| Crystal | Symmetry | Case | Method | Remark | E(0/+) - E$_{VBM}$ [eV] |
|---|---|---|---|---|---|
| SnO$_2$ | #136 | aluminum-for-tin substitution (Al$_{Sn}$) | ML-DD-RSH-CAM | further charges may be stable | 1.3 |
| Ge(SO$_3$)$_2$ | #14 | nitrogen-for-oxygen substitution (N$_{O}$) | ML-DFT-HSE06 | further charges may be stable | 1.5 |